Sc<sub>41</sub>CuZn<sub>18</sub>Na (#1), (011)-oriented surface by ML-RPBE → RPBE adsorption energy of CO -2.93 eV
NaTl2Pb (I4/mmm), (001) surface by ML-r2SCAN meta-GGA → surface energy 0.34 J/m^2
Pd<sub>2</sub>Si/3C-SiC(110) contact by ML-r2SCAN with HSE06 band edges (remark: this method failed a lab check) → Φ<sub>Bn</sub> 0.57 eV
monolayer arsenene on W(110) by ML-r2SCAN+rVV10 → unrelaxed W<sub>sep</sub> 2.21 J/m^2
PtS<sub>2</sub> monolayer contacted by Pt<sub>3</sub>Sn(111) by ML-r2SCAN+rVV10 → unrelaxed W<sub>sep</sub> 1.21 J/m^2
MnCa<sub>3</sub>N<sub>3</sub> (#63) by ML-r2SCAN meta-GGA → effective mass (holes) 1.86 mₑ
Si0.90625Ge0.09375/Si0.65625Ge0.34375 on Ge(001) by ML-HSE06 + spin-orbit coupling (remark: this method failed a lab check) → CBM of Si<sub>0.65625</sub>Ge<sub>0.34375</sub> relative to Si<sub>0.90625</sub>Ge<sub>0.09375</sub> 0.22 eV
Hg<sub>2</sub>Ga<sub>2</sub>TlKF<sub>12</sub> (#16) by ML-HSE06 hybrid DFT → predicted VBM–CBM gap 4.16 eV
Ir<sub>2</sub>ZrBr<sub>2</sub> (#139), (112)-oriented surface by an ML model of the study of adsorption in HSE06+D4 (starting from r2SCAN+rVV10's structures) → HSE06+D4 adsorption energy of oxygen 0.34 eV
In0.1875Ga0.8125As/Al0.375Ga0.625As on GaAs(110) by ML-HSE06 + spin-orbit coupling (remark: this method failed a lab check) → CBM of Al<sub>0.375</sub>Ga<sub>0.625</sub>As relative to In<sub>0.1875</sub>Ga<sub>0.8125</sub>As 0.46 eV
Ti2Ni2YSb (I-42d) by ML-r2SCAN meta-GGA → ε<sub>inf</sub> 21.5
Ir<sub>2</sub>Li<sub>2</sub>Ge (#15) by ML-r2SCAN meta-GGA → predicted VBM–CBM gap 0.00 eV
ScIr<sub>2</sub>/ZnTe(001) contact by ML-r2SCAN meta-GGA → interfacial energy γ 0.51 J/m^2
CdCu<sub>2</sub>SiTe<sub>4</sub> (#121), copper antisite on the cadmium site (Cu<sub>Cd</sub>) by ML-r2SCAN+rVV10 with HSE06 band edges (remark: further charges may be stable) → acceptor ionization energy (0/-) 0.01 eV
ErPt<sub>2</sub>/c-BN(110) contact by ML-r2SCAN with HSE06 band edges (remark: this method failed a lab check; 4f levels left out) → Φ<sub>Bn</sub> 2.63 eV
PtPd<sub>4</sub>Ag<sub>3</sub>In<sub>2</sub>Mg<sub>2</sub> (#6) by ML-r2SCAN meta-GGA → bulk modulus 124 GPa
Cu<sub>4</sub>Zr<sub>3</sub>Si<sub>4</sub> (#71) by ML-r2SCAN meta-GGA → shear modulus 90 GPa
Ni<sub>7</sub>Ge<sub>8</sub>Te<sub>7</sub>SN (#156), (0001)-oriented surface by ML-r2SCAN+rVV10 → surface energy 0.24 J/m^2
TmMg(110)/AgYTe<sub>2</sub>(100) by ML-r2SCAN+rVV10 (remark: this method failed a lab check) → work of separation W<sub>sep</sub> 1.54 J/m^2
NiAuB (Pmmm), (001) surface by ML-DFT (PBEsol) → surface energy 1.17 J/m^2
Cd<sub>3</sub>Pd (#12), (31-1)-oriented surface by ML-r2SCAN meta-GGA → surface energy 0.80 J/m^2
Sr3TlIn9As4P8 (Immm) by ML-r2SCAN meta-GGA → static dielectric constant ε<sub>0</sub> 26.3
MgCaSbBr (#186), (10-10)-oriented surface by ML-r2SCAN+rVV10 → surface energy 0.50 J/m^2
HfO<sub>2</sub> with a largely disordered LaMo metal gate by ML-r2SCAN meta-GGA (remark: a learned potential made the glass; this method failed a lab check) → effective work function of the metal on the dielectric 3.33 eV